Surrogate-model predictions

With ML-predicted HSE06, we obtain for Be on Al's site next to a vacancy of O in α-Al2O3 a binding energy for Be_Al(-1) + v_O(0) → Be_Al–v_O(-1) of 0.14 eV.
With ML-estimated HSE06, we obtain for the Al-on-W substitution immediately neighbouring an empty Se lattice site in bulk 2H-WSe2 a binding energy of the pair in charge state -2 of 0.49 eV.
With estimated HSE06, we obtain for the nearest-neighbour pair of the C monovacancy and the Cu_i defect in 4H-SiC a binding energy (positive if they attract) (v_C(+1) + Cu_i(+1) → v_C–Cu_i(+2)) of 1.25 eV.
Calculations on the nearest-neighbour configuration of one N atom in place of a host O atom and substitutional P on the Sc site in bixbyite Sc2O3 with ML-predicted HSE06 (remark: shallow levels aren't counted) yield a E_C − ε(+6/+5) of 5.06 eV.
Calculations on substitutional Zr on the Ga sublattice diffusing with a Ga vacancy in the +1 charge state in zinc-blende GaSb with estimated HSE06 yield an energy barrier for diffusion (excluding formation) of 2.05 eV.
Calculations on a complex of Cl replacing an O atom and Mg in place of one Zn atom in B4 ZnO with ML-predicted HSE06 yield a binding energy (positive if they attract) (Cl_O(+1) + Mg_Zn(0) → Cl_O–Mg_Zn(+1)) of -0.11 eV.
With surrogate HSE06, we obtain for an As atom occupying an In site next to Ga substituting for In in zinc-blende InP [F-43m] a neutral complex dissociation energy of 0.05 eV.
Calculations on the interstitial Nb atom [+1] in C [Fd-3m] (diamond-cubic) with ML-r2SCAN yield a rate-limiting migration barrier of 2.55 eV.
Calculations on La on Ga's site next to Ta on Ga's site in zinc-blende GaAs [F-43m] with surrogate HSE06 (remark: shallow levels aren't counted) yield a +1/0 level, VBM-referenced of 0.94 eV.
With ML-HSE06, we obtain for a complex of substitutional carbon on the zirconium sublattice and a Cd_Zr substitution in monoclinic ZrO2 [P21/c] (remark: shallow levels aren't counted) a -4/-6 charge-state transition energy above the VBM of 5.17 eV.
With ML-HSE06, we obtain for the Re_Hf substitutional defect and the Ca_Hf substitutional defect on neighbouring sites in monoclinic HfO2 (remark: shallow levels aren't counted) a -2/-3 charge-state transition energy above the VBM of 5.31 eV.
With estimated HSE06, we obtain for interstitial N beside an extra, interstitial Be atom in wurtzite GaN (remark: shallow levels aren't counted) a +3/+2 level, VBM-referenced of 0.14 eV.
With ML-predicted HSE06, we obtain for the Li_Al-Se_N complex in wurtzite AlN [P63mc] a binding energy for Li_Al(+1) + Se_N(+3) → Li_Al–Se_N(+4) of 4.14 eV.
Calculations on a nearest-neighbor pair of S at an O site and Ba on the Si site in orthorhombic Si2N2O with ML-estimated HSE06 yield a binding energy for E_F pinned at the conduction band's bottom of 0.14 eV.
With ML-estimated HSE06, we obtain for a complex of arsenic substituting for lanthanum and a Mg_La substitution in rhombohedral perovskite LaAlO3 an association energy for As_La(+2) + Mg_La(0) → As_La–Mg_La(+2) of 0.53 eV.
With surrogate HSE06, we obtain for Hf on Ge moving with a neighbouring V_Ge in charge state 0 in Ge [Fd-3m] (diamond-cubic) a migration barrier of 1.73 eV.
Calculations on a complex of Cd in place of one W atom and an extra, interstitial O atom in bulk 2H-WS2 with surrogate HSE06 yield an association energy for Cd_W(-1) + O_i(0) → Cd_W–O_i(-1) of 0.37 eV.
With ML-predicted HSE06, we obtain for a hydrogen atom at an interstitial site beside beryllium in place of one gallium atom in InGaZnO4 [P2/m] (an ordered alloy) a binding energy with pair and constituents neutral of 3.16 eV.
With ML-estimated HSE06, we obtain for one Mn atom in an interstitial position next to one Si atom in place of a host O atom in HfSiO4 [I41/amd] a binding energy evaluated at the valence band's top of -4.9 eV.
With ML-estimated HSE06, we obtain for a nearest-neighbor pair of a Ga_i interstitial and substitutional Te on the O sublattice in β-Ga2O3 a neutral complex dissociation energy of 0.47 eV.
Calculations on vanadium interstitial migration in cadmium(II) telluride [F4̄3m] (zinc-blende, q = 0) with surrogate DFT-r2SCAN yield a migration barrier of 0.76 eV.
Calculations on a cobalt atom at an interstitial site beside phosphorus on the silicon site in zinc-blende SiGe (an ordered alloy) with estimated HSE06 (remark: shallow levels aren't counted) yield a transition level above valence band (+1/0) of 0.85 eV.
Calculations on the C_N-C_i complex in β-Si3N4 with ML-HSE06 yield a binding energy (positive if they attract) (between neutral defects) of 2.74 eV.
With estimated HSE06, we obtain for C on interstitial sites, q = -2 in In2O3 (bixbyite) a kinetic barrier to long-range diffusion of 2.02 eV.
Calculations on As_S + V_S complex in the -1 charge state in zinc-blende ZnS with ML-HSE06 yield a migration barrier of 2.74 eV.
With ML-predicted HSE06, we obtain for Ca on Ti's site next to Sn on Ti's site in anatase (TiO2) a binding energy with pair and constituents neutral of 0.1 eV.
Calculations on a single Sr atom replacing La as a nearest neighbour of substitutional B on the La site in hexagonal La2O3 with surrogate HSE06 yield a pair binding energy at total charge 0 of 0.37 eV.
With estimated HSE06, we obtain for diffusing Sn interstitials carrying total charge +4 in fluorite CaF2 a migration barrier of 2.62 eV.
Calculations on Cl in interstitial configuration in charge state +1 in MoS2 [P63/mmc] (bulk 2H) with surrogate r2SCAN yield a rate-limiting migration barrier of 0.75 eV.
Calculations on Sc on the Ce sublattice immediately neighbouring the Ga-on-Ce substitution in cubic CeO2 with ML-predicted HSE06 yield a binding energy (positive if they attract) (Ga_Ce(0) + Sc_Ce(+1) → Ga_Ce–Sc_Ce(+1)) of 0.96 eV.
Calculations on the interstitial Mo atom [0] in ZnTe [F-43m] (zinc-blende) with estimated r2SCAN yield a migration barrier of 0.97 eV.
Calculations on F migration by the vacancy mechanism in GaP [F-43m] (zinc-blende, on P's site, paired with a vacancy of P, charge +1) with ML-predicted r2SCAN yield a migration energy of 2.62 eV.